Estimates for ideal, clean interfaces

## Nb(110) on N-ended TaN(10−12) (tungsten carbide structure)
ML-estimated r2SCAN+rVV10 results
remark: this method has passed no lab check, and failed one on pairs that react
work of separation: 3.85 J/m²

## cubic BAs(110)/trirutile MgSb₂O₆(101) junction
ML-estimated r2SCAN+rVV10 results
work of separation: 1.61 J/m²

## hexagonal WB₂(0001)/hexagonal ZrNi₃(101̄1) junction
ML-estimated r2SCAN+rVV10 results
work of separation: 5.46 J/m²

## cubic TaN(100)/hexagonal ZrB₂(0001) junction
ML-estimated r2SCAN+rVV10 results
work of separation: 4.48 J/m²

## tetragonal Cr₅B₃(101)/α-CaF₂(110) junction
ML-estimated r2SCAN+rVV10 results
remark: this method failed a lab check: work of separation
work of separation: 0.9 J/m²

## R-3c LaAlO3(11-20) on F-43m ZnS(110)
ML-estimated r2SCAN+rVV10 results
work of separation: 1.26 J/m²

## orthorhombic SrBi₂Ta₂O₉(110)/tetragonal CuAlSe₂(101) junction
ML-estimated r2SCAN+rVV10 results
work of separation: 1.26 J/m²

## face-centered cubic Al(110)/tetragonal Cu₂ZnSiTe₄(110) junction
ML-estimated r2SCAN+rVV10 results
remark: this method failed a lab check: work of separation
work of separation: 0.88 J/m²

## P63/mmc Sc2O2S(0001) on Fm-3m SrF2(111)
ML-estimated r2SCAN+rVV10 results
work of separation: 0.5 J/m²

## body-centered cubic V(110)/body-centered cubic K(110) junction
ML-estimated r2SCAN+rVV10 results
work of separation: 0.89 J/m²

## rutile-type IrO₂(100)/orthorhombic Cu₂SnTe₃(010) junction
ML-estimated r2SCAN+rVV10 results
work of separation: 1.31 J/m²

## P-3m1 Ge2As2Te5(0001) on P63/mmc Li3P(0001)
ML-estimated r2SCAN+rVV10 results
work of separation: 0.61 J/m²

## C49 HfGe₂(010)/B1 MgO(100) junction
ML-estimated r2SCAN+rVV10 results
remark: this method failed a lab check: work of separation
work of separation: 0.67 J/m²

## Pm-3m LuMg(110) on R-3m RbNdO2(0001)
ML-estimated r2SCAN+rVV10 results
remark: this method failed a lab check: work of separation
work of separation: 0.26 J/m²

## cubic Sr₃SnO(100)/hexagonal LaSeF(0001) junction
ML-estimated r2SCAN+rVV10 results
remark: this method failed a lab check: work of separation
work of separation: 1.1 J/m²

## cubic Yb(100)/B2 YbIn(100) junction
ML-estimated r2SCAN+rVV10 results
work of separation: 2.41 J/m²